Surrogate-model predictions

Q: What does surrogate HSE give for B on Hf's site next to Ba on Hf's site in HfO2 (Pca21) (remark: shallow levels aren't counted)?
A: The (−5/−3) transition level above the valence band is 5.91 eV.

Q: What does ML-HSE give for a pair made of a tin atom occupying an yttrium lattice site and a phosphorus atom occupying an oxygen lattice site in C-type yttrium sesquioxide (remark: shallow levels aren't counted)?
A: The (−2/0) transition level above the valence band is 4.44 eV.

Q: What does ML-HSE give for a pair made of iron at an interstitial site and a nitrogen atom occupying an arsenic lattice site in cubic gallium monoarsenide (remark: shallow levels aren't counted)?
A: The (0/+1) donor level above the valence band is 0.72 eV.

Task: estimate the ML-estimated HSE result for a pair made of a magnesium atom occupying a titanium lattice site and a germanium atom occupying a strontium lattice site in tetragonal strontium titanium trioxide (I4/mcm) (remark: shallow levels aren't counted).
Answer: (−2/0) transition level above the valence band 2.4 eV

Q: What does ML-estimated HSE give for a pair made of a nickel atom occupying an aluminum lattice site and a magnesium atom occupying an aluminum lattice site in wurtzite aluminium nitride (remark: shallow levels aren't counted)?
A: The (0/+1) donor level above the valence band is 0.19 eV.

Q: What does ML-predicted HSE give for a pair made of sodium at an interstitial site and a monovacancy in diamond cubic elemental silicon (remark: shallow levels aren't counted)?
A: The (−1/0) acceptor level above the valence band is 0.69 eV.

Q: What does surrogate HSE give for a pair made of a sodium atom occupying a titanium lattice site and a sodium atom occupying a titanium lattice site in rutile titanium(IV) oxide (P42/mnm) (remark: shallow levels aren't counted)?
A: The (−6/−4) transition level above the valence band is 1.22 eV.

Q: What does estimated HSE give for P on Si's site next to interstitial Co in Si2N2O (Cmc21) (remark: shallow levels aren't counted)?
A: The (−1/0) acceptor level above the valence band is 4.97 eV.

Task: estimate the estimated HSE result for a pair made of a zinc atom occupying a zirconium lattice site and a tantalum atom occupying a hafnium lattice site in hafnium zirconate (Pc) (an ordered alloy) (remark: shallow levels aren't counted).
Answer: (−3/−2) triple acceptor level above the valence band 5.28 eV

Q: What does surrogate HSE give for a pair made of a phosphorus atom occupying an oxygen lattice site and a molybdenum atom occupying an indium lattice site in cubic diindium trioxide (remark: shallow levels aren't counted)?
A: The (+7/+8) transition level above the valence band is 0.66 eV.

Q: What does estimated HSE give for a pair made of substitutional palladium and substitutional phosphorus in diamond (carbon) (remark: shallow levels aren't counted)?
A: The (0/+1) donor level above the valence band is 1.47 eV.

Task: estimate the estimated HSE result for a pair made of a gallium vacancy and a phosphorus atom occupying a gallium lattice site in hexagonal gallium mononitride (remark: shallow levels aren't counted).
Answer: (+1/+2) double donor level above the valence band 0.46 eV